Estimated by a model fitted to DFT

Within ML-predicted HSE06, a nearest-neighbor pair of a K atom at an interstitial site and P in place of one O atom in monoclinic HfO2 is found to have an equilibrium binding energy at the host's own trapped hole's level of -1.06 eV.
Within ML-r2SCAN, Mo migration by the interstitial mechanism in Ga2O3 [C2/m] (β-phase, charge +6) is found to have a migration barrier of 1.99 eV.
Within surrogate HSE06, magnesium on the zirconium site beside lanthanum in place of one zirconium atom in HfZrO4 [Pc] (an ordered alloy) is found to have a binding energy in the neutral charge state of 1.24 eV.
Within estimated HSE06, substitutional Mg on the Si sublattice paired with Pd at a C site in 4H-SiC (remark: shallow levels aren't counted) is found to have a (+1/0) level measured from the valence band maximum of 1.06 eV.
Be on Ga's site next to Zr on In's site in InGaZnO4 [P2/m] (an ordered alloy) was studied in ML-predicted HSE06, where its fixed-charge binding energy for Be_Ga(0) + Zr_In(+1) → Be_Ga–Zr_In(+1) equals 0.08 eV.
The Nb_Al-Sn_Al complex in θ-Al2O3 was studied in estimated HSE06, where its binding energy (positive if they attract) (Nb_Al(+2) + Sn_Al(+1) → Nb_Al–Sn_Al(+3)) equals -0.9 eV.
Within estimated HSE06, the Mo_Al-Si_Al pair in wurtzite AlN (remark: shallow levels aren't counted) is found to have a location of ε(+1/0) above the valence band edge of 4.09 eV.
Si on the Zr sublattice with Cd at a site normally held by Zr as its nearest neighbour in monoclinic ZrO2 [P21/c] was studied in ML-predicted HSE06, where its pair binding energy at total charge -1 equals 0.8 eV.
Within estimated HSE06, Cl occupying one O site directly beside the Sc monovacancy in cubic Sc2O3 [Ia-3] is found to have a pair binding energy at total charge +1 of 2.14 eV.
The complex formed by H in an interstitial position and vanadium in an interstitial position in zinc-blende GaP [F-43m] was studied in ML-predicted HSE (remark: shallow levels aren't counted), where its trap level Et − Ev (2+/1+) equals 0.32 eV.
A vacancy on the Si site beside Be substituting for Si in diamond cubic Si was studied in estimated HSE06, where its fixed-charge binding energy (q = -2) equals 0.82 eV.
Within ML-HSE06, the 1NN complex of the Li_i defect with the Re-on-Ga substitution in wurtzite GaN (remark: shallow levels aren't counted) is found to have a (+1/0) level measured from the valence band maximum of 2.42 eV.
Within ML-estimated HSE06, Ti on C's site next to interstitial C in diamond is found to have a binding energy of the +1 complex of 2.61 eV.
Sn on Zn's site next to Ta on Zn's site in wurtzite ZnO was studied in estimated HSE06, where its stabilization energy of the pair in Sn_Zn(+2) + Ta_Zn(+3) → Sn_Zn–Ta_Zn(+5) equals -2.21 eV.